Task: estimate the ML-r²SCAN result for the (110) surface of CaLa2ThCu [Imm2].
Answer: electron work function 2.8 eV

Task: estimate the ML-r²SCAN result for the (101) surface of tetragonal Cu3Ni [I4/mmm].
Answer: electron work function 4.6 eV